| Compound | Space group | Functional | Unscreened Drude plasma frequency ħω_p [eV] |
|---|---|---|---|
| Sr2SbPd3Ge4 | P-4m2, #115 | ML-DFT-r2SCAN | 3.93 |